README: all listed values are machine-learned estimates of what the stated method would give and should not be cited as calculations or measurements. Some random noise has been added.

For a complex of the Ag interstitial and one Sc atom in place of a host Hf atom at nearest-neighbour separation in hafnon, HfSiO4, ML-HSE06 gives the pair binding energy (neutral charge states, negative if unbound) as 6.0 eV.
The ML-HSE06 data give the pair binding energy (neutral charge states, negative if unbound) for AlAs (F-43m) containing Hf substituting for Al and the O interstitial as nearest neighbours as 2.6 eV.
Turning to the 1NN complex of interstitial S with a single Na interstitial in α-Al2O3, the ML-HSE06 neutral binding energy (referenced to the two isolated neutral defects, positive if pairing is favoured) amounts to 4.41 eV.
For a system consisting of the first-neighbour pair formed by one Al atom in place of a host Si atom and the Ba_Si substitutional defect in Si3N4 (P63/m), the ML-HSE06 neutral-state binding energy is -0.9 eV.
ML-HSE06 pair binding energy (energy of the isolated neutral defects minus that of the neutral pair) for a complex of Sb substituting for N and Br occupying one N site at nearest-neighbour separation in bulk hexagonal BN: 0.5 eV.
For the nearest-neighbour pair of substitutional Te on the Se site and the N adatom in monolayer MoSe2, the complex binding energy (sum of the two neutral formation energies minus that of the neutral pair) expected from ML-HSE06 is 0.31 eV.
This section concerns the 1NN complex of the As_Sc substitutional defect with the F_i defect in Sc2O3 (Ia-3), whose pair dissociation energy (energy needed to split the neutral pair into isolated neutral defects) in ML-HSE06 is 3.84 eV.
For the pair binding energy (neutral charge states, negative if unbound) of a vacant N site immediately neighbouring substitutional Re on the B site in BN (P63/mmc), ML-HSE06 yields 3.8 eV.
